- cubic Cu3VS4 (No. 215), Si substituting for S (Si_S), under the most favorable growth conditions for the defect: ML-r²SCAN with HSE06 band edges (remark: further charges may be stable) defect formation energy at mid-gap 3.48 eV
- monoclinic SrAgScSe3 (No. 11), Zn interstitial (Zn_i): an ML model of the study of a defect (r²SCAN+rVV10, against HSE06's band edges) (remark: further charges may be stable) defect formation energy E_f (E_F at midgap, most favorable chemical potentials) 2.53 eV
- monoclinic CdSbP (No. 5), C substituting for P (C_P), under the most favorable growth conditions for the defect: ML-r²SCAN+rVV10 with HSE06 band edges (remark: further charges may be stable) defect formation energy at mid-gap 2.84 eV
- Cu2InGaTe2Se2 (C2), Mg on Cu's site, in the growth that favours it most: ML-r²SCAN+rVV10 with HSE06 band edges (remark: further charges may be stable) defect formation energy at mid-gap 0.59 eV
- InGa3As4 (P-43m), Ce on In's site: an ML model of the study of a defect (r²SCAN, against HSE06's band edges) (remark: further charges may be stable) defect formation energy E_f (E_F at midgap, most favorable chemical potentials) 2.68 eV
- hexagonal Te2Se (No. 186), Zr substituting for Se (Zr_Se), under the most favorable growth conditions for the defect: ML-r²SCAN+rVV10 with HSE06 band edges (remark: further charges may be stable) defect formation energy at mid-gap 1.40 eV
- monoclinic Bi10Cr3O24 (No. 5), O interstitial (O_i), under the most favorable growth conditions for the defect: ML-r²SCAN with HSE06 band edges (remark: further charges may be stable) defect formation energy at mid-gap 1.24 eV
- tetragonal Zn2SiO4 (No. 122), H interstitial (H_i): an ML model of the study of a defect (r²SCAN, against HSE06's band edges) (remark: further charges may be stable) defect formation energy E_f (E_F at midgap, most favorable chemical potentials) 0.50 eV
- tetragonal ordered Mg0.5Cd0.5SiP2 (No. 82), Ge substituting for Si (Ge_Si), under the most favorable growth conditions for the defect: ML-r²SCAN with HSE06 band edges (remark: further charges may be stable) defect formation energy at mid-gap 0.16 eV
- monoclinic BaGa2As2 (No. 14), Te substituting for As (Te_As), under the most favorable growth conditions for the defect: ML-r²SCAN+rVV10 with HSE06 band edges (remark: further charges may be stable) defect formation energy at mid-gap 1.29 eV
- 2H ε-GaSe, Sb substituting for Se (Sb_Se), under the most favorable growth conditions for the defect: ML-r²SCAN+rVV10 with HSE06 band edges (remark: further charges may be stable) defect formation energy at mid-gap 0.62 eV
- cubic Ag3NbTe4 (No. 215), Ag interstitial (Ag_i), under the most favorable growth conditions for the defect: ML-r²SCAN+rVV10 with HSE06 band edges (remark: further charges may be stable) defect formation energy at mid-gap 0.88 eV
- monoclinic La4N2Se3 (No. 15), H interstitial (H_i), under the most favorable growth conditions for the defect: ML-r²SCAN+rVV10 with HSE06 band edges (remark: further charges may be stable) defect formation energy at mid-gap 0.10 eV
- monoclinic La2Ge2S7 (No. 12), S interstitial (S_i), under the most favorable growth conditions for the defect: ML-r²SCAN with HSE06 band edges (remark: further charges may be stable) defect formation energy at mid-gap 0.63 eV
- CaGeO3 (P-1), interstitial Li, in the growth that favours it most: ML-r²SCAN with HSE06 band edges (remark: further charges may be stable) defect formation energy at mid-gap -0.23 eV
- rhombohedral ZnInAsSe (No. 160), O interstitial (O_i): an ML model of the study of a defect (r²SCAN+rVV10, against HSE06's band edges) (remark: further charges may be stable) defect formation energy E_f (E_F at midgap, most favorable chemical potentials) 1.72 eV
- CdTe (F-43m), interstitial Zn: an ML model of the study of a defect (r²SCAN, against HSE06's band edges) (remark: further charges may be stable) defect formation energy E_f (E_F at midgap, most favorable chemical potentials) 1.14 eV
- trigonal CaPtO3 (No. 156), Pt interstitial (Pt_i), under the most favorable growth conditions for the defect: ML-r²SCAN with HSE06 band edges (remark: further charges may be stable) defect formation energy at mid-gap 4.69 eV
- cubic Gd12SnO20 (No. 197), Sn monovacancy (V_Sn), under the most favorable growth conditions for the defect: ML-r²SCAN with HSE06 band edges (remark: further charges may be stable) defect formation energy at mid-gap 2.45 eV
- tetragonal BGaAs2 (No. 122), As on the B site (As_B), under the most favorable growth conditions for the defect: ML-r²SCAN+rVV10 with HSE06 band edges (remark: further charges may be stable) defect formation energy at mid-gap 2.33 eV
- AgMg2GaSe4 (I-42m), Ga vacancy, in the growth that favours it most: ML-r²SCAN+rVV10 with HSE06 band edges (remark: further charges may be stable) defect formation energy at mid-gap 2.63 eV
- rhombohedral CaY2ThMoN6 (No. 166), S substituting for N (S_N): an ML model of the study of a defect (r²SCAN, against HSE06's band edges, with one trapped carrier's self-interaction removed) (remark: further charges may be stable) defect formation energy E_f (E_F at midgap, most favorable chemical potentials) 1.34 eV
- orthorhombic CsSmSiS4 (No. 19), Si monovacancy (V_Si), under the most favorable growth conditions for the defect: ML-r²SCAN+rVV10 with HSE06 band edges (remark: further charges may be stable) defect formation energy at mid-gap 1.79 eV
- rhombohedral K2Mg7Cd24Te32 (No. 148), Te monovacancy (V_Te), under the most favorable growth conditions for the defect: ML-r²SCAN+rVV10 with HSE06 band edges (remark: further charges may be stable) defect formation energy at mid-gap 1.55 eV
- orthorhombic SrAg2SiS4 (No. 23), P substituting for Si (P_Si), under the most favorable growth conditions for the defect: ML-r²SCAN with HSE06 band edges (remark: further charges may be stable) defect formation energy at mid-gap 1.10 eV
- monoclinic Na4Pt3SiO8 (No. 12), F substituting for O (F_O), under the most favorable growth conditions for the defect: ML-r²SCAN with HSE06 band edges (remark: further charges may be stable) defect formation energy at mid-gap 1.75 eV
- AlSe (R3m), interstitial Nb: an ML model of the study of a defect (r²SCAN+rVV10, against HSE06's band edges) (remark: further charges may be stable) defect formation energy E_f (E_F at midgap, most favorable chemical potentials) 3.31 eV
- Y3TaO7 (C2221), N on O's site, in the growth that favours it most: ML-r²SCAN with HSE06 band edges (remark: further charges may be stable) defect formation energy at mid-gap 1.06 eV
- tetragonal Ba2GdO3Br (No. 129), O monovacancy (V_O), under the most favorable growth conditions for the defect: ML-r²SCAN with HSE06 band edges (remark: further charges may be stable) defect formation energy at mid-gap -1.14 eV
- tetragonal ordered Cd0.75Zn0.25Te (No. 121), N substituting for Te (N_Te): an ML model of the study of a defect (r²SCAN+rVV10, against HSE06's band edges, with one trapped carrier's self-interaction removed) (remark: further charges may be stable) defect formation energy E_f (E_F at midgap, most favorable chemical potentials) 2.53 eV
- triclinic CeHf3O8 (No. 2), La substituting for Ce (La_Ce), under the most favorable growth conditions for the defect: ML-r²SCAN with HSE06 band edges (remark: further charges may be stable) defect formation energy at mid-gap 0.50 eV
- trigonal Cs3Bi2Br9, Mg substituting for Bi (Mg_Bi), under the most favorable growth conditions for the defect: ML-r²SCAN+rVV10 with HSE06 band edges (remark: further charges may be stable) defect formation energy at mid-gap 0.49 eV